Estimated by a model fitted to DFT

ML-estimated HSE06 gives Lu in place of one Hf atom next to a Li atom at an interstitial site in ferroelectric orthorhombic HfO2 (remark: shallow levels aren't counted) a transition level above valence band (0/-2) of 5.61 eV.

estimated r2SCAN predicts that P migration by the interstitial mechanism in SiC [F-43m] (3C, charge -1) has a migration barrier of 1.57 eV.